Machine-learning estimates for known or invented materials (not simulated directly)

At the ML-r2SCAN level, (Dy,Po)O_x-inserted amorphous SiO₂/HfO₂ (inserted cations: 50% Dy, 50% Po) (remark: a learned potential made the glass; this method failed a lab check; the HfO2 is largely crystalline) shows a threshold voltage shift of -0.721 V.
At the ML-r2SCAN level, a Ca₂AgO₂F(0001) slab [R3̄m] shows a surface energy per unit area of 0.71 J m-2.